Cs3Tl(SeO4)2 in #164 by ML-r2SCAN meta-GGA → estimated E_gap 4.13 eV
Ba4SnCl10 in #166 by ML-r2SCAN+rVV10 (remark: without LO-TO splitting) → highest Γ-point phonon frequency 208 cm^-1
triclinic Ca2V2O7 (101) covered by cubic Ar (100), coincidence cell 3 by ML-r2SCAN+rVV10 (remark: this method failed a lab check) → separation work 0.14 J/m2
Sn5C4N6O30 in #198 by ML-r2SCAN meta-GGA → ΔHf -1.03 eV/atom